# A fitted model's guesses for real and hypothetical materials (not first-principles results)

ML-r²SCAN+U run on monoclinic FeCo3Ba6O12 (C2) finished: splitting between the top valence band and the next same-spin band = 0.01 eV
ML-r²SCAN+U run on monoclinic TaCr3Li4O8 (P2/m) finished: splitting between the top valence band and the next same-spin band = 0.84 eV
ML-r²SCAN+U run on tetragonal FeSrGe4O10 (P4/ncc) finished: splitting between the top valence band and the next same-spin band = 0.00 eV
ML-r²SCAN+U run on orthorhombic Fe6Mn2LiO13 (Pnma) finished: splitting between the top valence band and the next same-spin band = 0.01 eV